Properties predicted by machine learning for possibly hypothetical materials (not simulated directly)

Calculations on FrCs3Na2Pd2F12 (P-1, No. 2) with ML-r2SCAN yield a mh of 32.0 m_0. Calculations on Ni interstitial migration in NiHfTi3O9 (P-6c2, No. 188) (ion charge: 2, path: the easiest) with ML-r2SCAN on a learned potential's paths yield a migration energy ΔEm of 1.96 eV. With ML-r2SCAN, we obtain for Al3Si (Pm-3n) an unscreened plasma frequency of 9.37 eV. Calculations on La(111) on LaScO3(001) (orthorhombic perovskite structure) with ML-r2SCAN+rVV10 with HSE06 band edges yield an n-type barrier height of 1.37 eV.